Estimates, from a fitted model

For each compound: ML-estimated relative permittivity; ML-estimated Debye temperature [K]; ML-estimated band-gap energy [eV]; ML-estimated enthalpy of formation [eV per atom]; ML-estimated Young's modulus [gigapascals]
La1.7Y0.3O3 (Ia-3) = 15 367 5.11 -3.77 131
Na₀.₀₅Rb₀.₉₅P₃PbO₉ = 12 315 4.82 -2.30 57
K₀.₅Bi₁.₅O₃ (Pm3̄m) = 32 251 1.83 -1.24 85
KSbMoO₆ = 13 352 3.04 -1.93 96
Sr₂ZnSi₂S₇ = 9 314 4.10 -1.49 60
Ba₂InP₀.₉As₀.₁W₀.₀₂O₆.₀₆ = 16 432 3.87 -2.82 168
NaVFeF₉ = 6.2 318 2.97 -2.75 41.4
TaSnInO₆ = 20 488 4.00 -2.40 245
NaSrVO4 = 10 401 3.67 -2.77 83
Zr₃Re₂SnO₁₂ = 23 481 1.77 -2.71 217
CsAgMoO₄ = 7.7 171 3.33 -1.74 24.5
BaCuO₂ (barium cuprate) = 14 326 1.38 -1.87 103
ZnSb₄O₁₁ = 13 486 3.53 -1.60 208
BaPr₂ZnO₅ = 24 375 4.42 -3.14 152
Na3Zr4H19 = 16 495 3.05 -0.36 79
FeSc₂Se₄ = 14 261 1.25 -1.45 67
KLi₆H₇Pt₉O₂₅ = 10 344 2.03 -1.13 107
SrPr₂ZnO₅ = 24 395 4.43 -3.15 157
Sm1.99Ba0.01O3 = 21 364 5.02 -3.78 148
Sr₄PrB₃O₁₀ = 11 401 5.67 -3.22 96
Eu₂BaGe₂Se₆O = 11 195 1.96 -1.60 48.5
RhBr₃ (rhodium tribromide) (P2₁/c) = 6.4 163 1.54 -0.58 33.9
Ba₂DyNbCe₀.₀₁₆₂Tb₀.₀₀₁₈O₆.₀₄ = 41 431 3.76 -3.42 203
ErVTaO6 = 23 429 2.06 -3.18 179
Tm₂Sc₃Sb₃O₁₅ = 17 527 4.35 -2.96 224
SrS₂O₇ (strontium disulfate) = 6.4 286 7.90 -2.05 34.0
Ca₄YCo₃O₁₀ = 15 458 1.50 -2.53 155
CoIrMoO₆ = 14 394 1.18 -1.44 157
GeTe₀.₅S₀.₅ = 22 201 0.85 -0.24 39.2
Hf₃FeCoO₈ = 18 418 2.42 -3.01 191
Ba₃LiTaO₆ = 21 312 4.20 -3.07 113
TmHfO3 = 17 396 3.21 -3.74 217